Estimated by a model fitted to DFT

α-quartz SiO2 (P3221), F on O's site next to Lu on Si's site by estimated HSE -> binding energy (positive if they attract) (F_O(+1) + Lu_Si(0) → F_O–Lu_Si(+1)) 1.72 eV
hafnon (HfSiO4), pair made of S substituting for O and a Si vacancy (S_{O}–V_{Si}) by ML-estimated HSE -> binding energy (positive if they attract) (S_O(0) + v_Si(-2) → S_O–v_Si(-2)) 4.53 eV
monoclinic InGaZnO4 (P2/m), pair made of Ge substituting for In and S substituting for O (Ge_{In}–S_{O}), alloy with ordered site occupancy by ML-HSE -> binding energy (positive if they attract) (between neutral defects) 0.12 eV
β-Si3N4 (P6_3/m), pair made of In substituting for Si and a Si-on-N antisite (In_{Si}–Si_{N}) by ML-HSE -> binding energy (positive if they attract) (In_Si(-1) + Si_N(+1) → In_Si–Si_N(0)) 0.75 eV
2H-MoS2 (P6_3/mmc), pair made of Ca substituting for Mo and Ga substituting for Mo (Ca_{Mo}–Ga_{Mo}) by surrogate HSE -> binding energy (positive if they attract) (Fermi level at mid-gap) 0.22 eV
zinc-blende GaAs, pair made of C substituting for As and Li substituting for Ga (C_{As}–Li_{Ga}) by surrogate HSE -> binding energy (positive if they attract) (C_As(-1) + Li_Ga(-1) → C_As–Li_Ga(-2)) -0.14 eV
cubic In2O3, pair made of Br substituting for O and P substituting for O (Br_{O}–P_{O}) by surrogate HSE (remark: shallow levels aren't counted) -> transition level above valence band (+2/0) 1.85 eV
monoclinic Ga2O3 (C2/m), Sn_{i} migration, β-phase, net charge 0 by ML-HSE -> migration barrier 0.52 eV
theta-Al2O3, pair made of Sc substituting for Al and Sr substituting for Al (Sc_{Al}–Sr_{Al}) by ML-predicted HSE -> binding energy (positive if they attract) (Sc_Al(0) + Sr_Al(+1) → Sc_Al–Sr_Al(+1)) 0.19 eV
4H-SiC, pair made of Pt substituting for C and an interstitial Mn atom (Pt_{C}–Mn_{i}) by ML-HSE -> binding energy (positive if they attract) (Pt_C(-1) + Mn_i(0) → Pt_C–Mn_i(-1)) 1.67 eV
m-ZrO2, pair made of Si substituting for Zr and an interstitial H atom (Si_{Zr}–H_{i}) by ML-HSE -> binding energy (positive if they attract) (Fermi level at the conduction band's bottom) 0.63 eV
hexagonal La2O3 (P-3m1), pair made of C substituting for La and an interstitial Fe atom (C_{La}–Fe_{i}) by ML-predicted HSE -> binding energy (positive if they attract) (C_La(-5) + Fe_i(0) → C_La–Fe_i(-5)) 1.82 eV
monoclinic HfZrO4 (Pc), pair made of Re substituting for Zr and Zn substituting for Hf (Re_{Zr}–Zn_{Hf}), alloy with ordered site occupancy by estimated HSE -> binding energy (positive if they attract) (Re_Zr(-1) + Zn_Hf(-2) → Re_Zr–Zn_Hf(-3)) -0.04 eV
cubic Si (Fd-3m), vacancy-mediated vanadium diffusion on the Si sublattice, diamond-cubic, net charge 0 by surrogate r²SCAN -> migration barrier 1.76 eV
rutile SnO2, pair made of Ga substituting for O and Mo substituting for Sn (Ga_{O}–Mo_{Sn}) by ML-predicted HSE (remark: shallow levels aren't counted) -> transition level above valence band (+2/+1) 1.26 eV
wurtzite AlN (P6_3mc), pair made of As substituting for N and a N-on-Al antisite (As_{N}–N_{Al}) by surrogate HSE -> binding energy (positive if they attract) (As_N(0) + N_Al(-1) → As_N–N_Al(-1)) 2.68 eV
sinoite (Si2N2O), pair made of an O-on-Si antisite and an interstitial Li atom (O_{Si}–Li_{i}) by ML-HSE -> binding energy (positive if they attract) (O_Si(-2) + Li_i(0) → O_Si–Li_i(-2)) 4.54 eV
wurtzite ZnO (P6_3mc), pair made of Si substituting for O and an interstitial Li atom (Si_{O}–Li_{i}) by ML-estimated HSE (remark: shallow levels aren't counted) -> transition level above valence band (+5/+3) 0.12 eV
zinc-blende GaSb, pair made of a Ga-on-Sb antisite and O substituting for Sb (Ga_{Sb}–O_{Sb}) by ML-HSE -> binding energy (positive if they attract) (between neutral defects) 0.77 eV
α-SnO (P4/nmm), Ti on Sn's site next to Y on Sn's site by ML-predicted HSE -> binding energy (positive if they attract) (Fermi level at the conduction band's bottom) 0.03 eV
monoclinic HfO2 (P2_1/c), pair made of Ta substituting for Hf and W substituting for Hf (Ta_{Hf}–W_{Hf}) by estimated HSE -> binding energy (positive if they attract) (Ta_Hf(-1) + W_Hf(-1) → Ta_Hf–W_Hf(-2)) 0.01 eV
wurtzite BeO (P63mc), interstitial Cu next to interstitial Ni by ML-estimated HSE (remark: shallow levels aren't counted) -> transition level below conduction band (+1/-1) 2.43 eV
antiferrodistortive SrTiO3, pair made of a Sr vacancy and an interstitial Li atom (V_{Sr}–Li_{i}) by estimated HSE (remark: shallow levels aren't counted) -> transition level above valence band (+1/-1) 0.64 eV
cubic C (Fd-3m), pair made of a substitutional Pd dopant and an interstitial Cu atom (Pd_{C}–Cu_{i}) by ML-HSE (remark: shallow levels aren't counted) -> transition level below conduction band (+1/0) 3.79 eV